Estimated by a model fitted to DFT

compound & method & remark & W_sep [J/m^2] \\
\hline
orthorhombic La₂TiO₅(100)/half-Heusler yttrium platinum antimonide (110) & ML-estimated r²SCAN+rVV10 & - & 1.27 \\
tetragonal molybdenum disilicide (110)/cubic potassium selenide (111) & ML-estimated r²SCAN+rVV10 & this method failed a lab check: work of separation & 0.43 \\
tetragonal niobium phosphide (103)/monoclinic vanadium tetrasulfide (111̄) & ML-estimated r²SCAN+rVV10 & this method failed a lab check: work of separation & 0.69 \\
hexagonal tungsten diboride (0001)/γ′-Cu₃Al(001) & ML-estimated r²SCAN+rVV10 & - & 4.26 \\
FeB-type zirconium monogermanide (001)/D03 triiron aluminide (100) & ML-estimated r²SCAN+rVV10 & - & 3.41 \\
Pnma NiSi(111) on Pnma SrZnO2(001) & ML-estimated r²SCAN+rVV10 & this method failed a lab check: work of separation & 2.17 \\
Pm-3m VTc(110) on P-6m2 WN(10-10) & ML-estimated r²SCAN+rVV10 & - & 3.6 \\
trigonal tantalum hemicarbide (0001)/monoclinic tantalum ditelluride (201̄) & ML-estimated r²SCAN+rVV10 & - & 1.8 \\
CuZn(110) on ReO3(110) (rhenium trioxide structure) & ML-estimated r²SCAN+rVV10 & this method has passed no lab check, and failed one on pairs that react & 1.09 \\
orthorhombic YGe(001)/monoclinic zirconium triselenide (001) & ML-estimated r²SCAN+rVV10 & this method failed a lab check: work of separation & 1.17 \\
orthorhombic InGaN₂(100) [wurtzite (11-20)]/fluorite thorium dioxide (110) & ML-estimated r²SCAN+rVV10 & - & 1.08 \\
CaCu5-type ThIr₅(112̄1)/fcc copper(111) & ML-estimated r²SCAN+rVV10 & - & 3.76 \\